Calculated results with some random noise added

Crystal & System & Method & Remark & Result \\
\hline
2H-aluminium nitride & (Va_Al–C_N) defect complex & approximate HSE06 & C_N–v_Al(-4) may not be converged; C_N–v_Al can rearrange into a lower defect & E(−3/−4) - E_VBM 4.77 eV \\
diamond (carbon) & (Si_C–B_C) defect complex & approximate HSE06 & - & E(0/−1) - E_VBM 1.5 eV \\
monoclinic hafnium dioxide & (Sr_Hf–S_O) defect complex & approximate HSE06 & - & E(0/−2) - E_VBM 2.67 eV \\